Neural-network predictions for known or invented materials (not first-principles results).

[ML-DFT-r2SCAN] Ti(La) alloy at 550 K: free energy change per solute atom on segregation from the bulk to grain boundaries = -0.44 eV
[ML-DFT-HSE06] CdSnNb2O8 (space group C2/c, no. 15) (remark: without LO-TO splitting): highest optical phonon frequency at Γ = 855 1/cm
[ML-r²SCAN+U] Cs4FeRuO6 (space group P-1, no. 2), T = 300 K: lattice thermal conductivity without isotope scattering = 0.78 W/(m K)
[ML-DFT-r2SCAN] NbNi3 on H-terminated diamond(110): interfacial energy γ = 1.40 J m-2
[ML-DFT-HSE06] Ba3TaF11 (space group Fmmm, no. 69): predicted energy band gap = 7.09 eV
[ML-r²SCAN with HSE06 band edges] W2B on SiGe(110) (remark: this method failed a lab check): n-SBH = 0.60 eV
[ML-DFT-r2SCAN] InVO4 (space group P2/c), (11-1) surface: ionization potential = 7.40 eV
[ML-DFT-r2SCAN] Sr2MgIn3 (space group Cm, no. 8): plasma energy = 3.02 eV
[ML-DFT-r2SCAN] CaTa2C3 (space group P63/mcm, no. 193), neutral vacancy on the C sublattice (V(C)), under carbon-rich conditions: energy of formation = 0.31 eV
[an ML model of a learned potential] a-GaSiAsSe (atomic ratio Ga:Si:As:Se = 9:9:5:77): mass density (ρ) = 3.96 g/cm3
[ML-r²SCAN+U+rVV10] Ba4NdErFe2O12 (space group P-1, no. 2) (remark: 4f levels left out): predicted energy band gap = 0.83 eV
[ML-r²SCAN+rVV10] NaEu(C2O4)(SO3)·3H2O (space group P-1, no. 2): enthalpy of formation = -1.52 eV per atom
[ML-r²SCAN+rVV10] Cs2MgSiTe4 (space group P2/c, no. 13): predicted energy band gap = 1.75 eV
[ML-DFT-r2SCAN] TaV2/InAs (100) stack: interfacial energy γ = 0.13 J m-2
[ML-DFT-HSE06] K5Nb2O9 (space group P63/mmc): predicted energy band gap = 2.41 eV
[ML-DFT-r2SCAN] AgCrMo2O8(10-11) surface (space group P-3m1, no. 164), from the bulk band edges: ionization potential = 7.36 eV
[ML-DFT-r2SCAN] TlGd2CuS4 (space group Cmcm): predicted energy band gap = 1.24 eV
[ML-DFT-r2SCAN] Hf3Sc2Ga (space group Cmcm, no. 63): enthalpy of formation = -0.19 eV per atom
[ML-DFT-r2SCAN] Bi3TiVO9 (space group P21), (10-1) surface: ionization potential = 6.49 eV
[ML-DFT-r2SCAN] ZrCa2Ni (space group Cmcm), (010) surface: H adsorption energy (r2SCAN) = -0.85 eV
[ML-DFT-r2SCAN] GeTa2O7 (space group Cmce, no. 64): electronic dielectric constant = 4.60
[ML-DFT-PBEsol] Sr5O3(001) surface (space group P4/nmm, no. 129): surface energy γ = 0.40 J m-2
[ML-r²SCAN and HSE06] Gd3MoO6(BO3) (space group P63): static dielectric constant κ = 14.9
[ML-r²SCAN+rVV10] PtP2 (110) on MgTa2O6 (101) (remark: this method failed a lab check): work of separation per unit area = 0.88 J m-2
[ML-r²SCAN+rVV10] a-Al–W–P–O–N (15 at.% Al, 11.5 at.% W, 9.3 at.% P, 32.1 at.% O and 32.1 at.% N) (remark: a learned potential made the glass): modulus of elasticity = 141 GPa
[ML-DFT-r2SCAN] VWP2(10-11) surface (space group P-6m2, no. 187): surface energy γ = 2.18 J m-2
[ML-DFT-r2SCAN] ZnGaPS (space group R3m), neutral P vacancy, P-rich: energy of formation = 4.02 eV
[ML-r²SCAN+rVV10] Ag2RuRh2 (space group Fm-3m, no. 225): enthalpy of formation = 0.18 eV per atom
[an ML model of a dielectric-dependent hybrid + spin-orbit coupling] β-(AlxGa1−x)2O3 (x = 0.125)/β-Y0.75In0.5Ga0.75O3 interface on β-Ga2O3(001) (remark: this method failed a lab check): conduction band offset Ec(β-Y0.75In0.5Ga0.75O3) − Ec(β-Al0.25Ga1.75O3) = 0.09 eV
[ML-r²SCAN+rVV10] SrGe(PO4)2 (space group C2/m, no. 12): shear modulus = 62 GPa
[an ML model of a dielectric-dependent hybrid + spin-orbit coupling] SrZrO3/AgNbO3 interface on AgNbO3(001) (remark: this method failed a lab check): valence band offset Ev(SrZrO3) − Ev(AgNbO3) = -1.23 eV
[ML-DFT-PBEsol] Ca7YCu8 (space group P63/mcm, no. 193): intrinsic resistivity at 300 K = 23.9 micro-ohm cm